According to ML-r²SCAN with HSE06 band edges, a Sn_C center in monoclinic CuMn(CO3)2 (C2/m, no. 12) (remark: further charges may be stable) has an E(0/−1) - E_VBM of 2.3 eV.
At the ML-DFT-r2SCAN level, tetragonal TaCr3Pt12 (P4/mmm, no. 123) shows an enthalpy of formation of -0.5 eV/atom.